ML estimates:

We ran ML-r2SCAN with HSE06's shift on non-crystalline SiTaOx (Si:Ta = 86:14) (remark: a learned potential made the glass; this method failed a lab check) and found that its predicted Eg (Tauc) is 5.77 eV.

When GdMnAl₄ (Cmcm, #63) is calculated with ML-r2SCAN, from the Fermi surface, the average plasma frequency ωp is 3.09 eV.

When a Eu₃Y(PO₄)₄(0 1 0) slab (Cm, #8) (from the bulk band edges) is calculated with ML-HSE06 hybrid DFT, the E_vac − E_VBM is 8.66 eV.

When Sb (0001) on a B-terminated ZrB₂ (0001) substrate is calculated with ML-r2SCAN+rVV10 (remark: this method failed a lab check), the ideal work of separation is 1.60 J/m^2.

When AlSb/In0.3125Al0.3125Ga0.375Sb on GaSb(001) is calculated with ML-HSE06 with spin–orbit coupling (remark: this method failed a lab check), the Ec(In₀.₃₁₂₅Al₀.₃₁₂₅Ga₀.₃₇₅Sb) - Ec(AlSb) is -0.23 eV.

When CaHF (P4/nmm, #129) is calculated with ML-HSE06 hybrid DFT, the predicted band gap is 4.87 eV.

We ran ML-r2SCAN meta-GGA on Sc₄GeN₂O (P6̄m2, #187) and found that its bulk modulus is 158 GPa.

When 6H-SiC (0001) covered by MoNi₄ is calculated with ML-r2SCAN with HSE06 band edges (remark: this method failed a lab check), the barrier height ΦBn is 1.31 eV.